Calculated results with some random noise added

We ran approximate r2SCAN on As_i, q = -1 in Hf0.5Zr0.5O2 in hafnia's polar orthorhombic form, with Hf and Zr in alternate (001) planes and found that its rate-limiting migration barrier (along [0 0 1]) is 0.05 eV. When the +1 state of K_i in bulk hexagonal BN is calculated with approximate HSE06, the energy barrier for diffusion (excluding formation) (within the (0 0 1) plane) is 0.17 eV. When Co_i, q = +2 in quartz-type GeO2 (unpaired electrons: 3) is calculated with approximate r2SCAN, the rate-limiting migration barrier (along [0 0 1]) is 0.26 eV. When the interstitial Be atom in the +2 charge state in ZrO2 (monoclinic) is calculated with approximate HSE06, the migration energy (along [0 0 1]) is 0.71 eV. When Mn atom at an interstitial site in charge state +2 in zinc-blende CdTe (unpaired electrons: 5) is calculated with approximate HSE06 (remark: The lowest form's or the saddle's largest moves, in the smaller cell and then in HSE06, add up to over 0.8 Å, so HSE06's value is less sure), the migration barrier (in all three dimensions) is 0.63 eV. When Pt(i)^+2 in α-Al2O3 (unpaired electrons: 2) is calculated with approximate HSE06 (remark: If the spin changes on the way, to 0 unpaired electrons, the barrier in r2SCAN could be as low as 1.50 eV; If the spin changes on the way, to 0 unpaired electrons, the barrier in HSE06 could be as low as 1.47 eV), the kinetic barrier to long-range diffusion (in all three dimensions) is 2.11 eV. When Al on the Si site paired with a Si vacancy carrying total charge -1 in SiC (P63mc) (4H, unpaired electrons: 2) is calculated with approximate r2SCAN, the migration barrier (within the (0 0 1) plane) is 4.8 eV. We ran approximate r2SCAN on migration of interstitial F in InGaAs2 (P-4m2) (ordered zinc-blende, charge -1) (remark: The lowest form's or the saddle's largest moves, in the smaller cell and then in HSE06, add up to over 0.8 Å, so HSE06's value is less sure) and found that its migration enthalpy (within the (0 0 1) plane) is 0.08 eV. When Y migration by the vacancy mechanism in BAs (F-43m) (zinc-blende, on B's site, paired with a vacancy of B, charge -3) is calculated with approximate r2SCAN (remark: In r2SCAN the search met a form with two or more host atoms on other elements' sites, 1.8 eV under the path's top), the migration barrier (in all three dimensions) is 3.19 eV. When the +3 state of interstitial Mn in La2O3 (hexagonal, unpaired electrons: 4) is calculated with approximate HSE06 (remark: The lowest form's or the saddle's largest moves, in the smaller cell and then in HSE06, add up to over 0.8 Å, so HSE06's value is less sure), the migration barrier (within the (0 0 1) plane) is 0.88 eV. When Sn_int, q = +4 in LaAlO3 (R-3c) (rhombohedral) is calculated with approximate HSE06 (remark: In r2SCAN a form with the displaced host atom further from the guest, or the host further rearranged, lies up to 0.5 eV below the lowest compact form), the migration barrier (in all three dimensions) is 3.12 eV. We ran approximate HSE06 on diffusing In interstitials carrying total charge +3 in CaF2 (Fm-3m) (fluorite-type) (remark: r2SCAN's barrier changed by -0.52 eV from the smaller supercell to the larger, so it may not be converged in the cell's size; In r2SCAN a form with the displaced host atom further from the guest, or the host further rearranged, lies up to 0.4 eV below the lowest compact form; The lowest form's or the saddle's largest moves, in the smaller cell and then in HSE06, add up to over 0.8 Å, so HSE06's value is less sure) and found that its migration barrier (in all three dimensions) is 2.04 eV. We ran approximate HSE06 on diffusing Ge interstitials in charge state 0 in BeO (P63mc) (wurtzite) and found that its migration enthalpy (within the (0 0 1) plane) is 1.1 eV. When the Sn interstitial in the 0 charge state in Si (Fd-3m) (diamond-cubic) is calculated with approximate r2SCAN (remark: In r2SCAN a form with the displaced host atom further from the guest, or the host further rearranged, lies up to 0.1 eV below the lowest compact form), the long-range migration barrier (in all three dimensions) is 0.78 eV. When Na on interstitial sites [+1] in MgO (Fm-3m) (rock-salt) is calculated with approximate r2SCAN, the rate-limiting migration barrier (in all three dimensions) is 0.32 eV. When the Ta_Ti-V_Ti pair in TiN (Fm-3m) (rock-salt) is calculated with approximate r2SCAN, the migration enthalpy (in all three dimensions) is 4.98 eV.